Ba7Sr5 in C2/m | ML-r2SCAN | Drude plasma energy (maximum over directions): 1.68 eV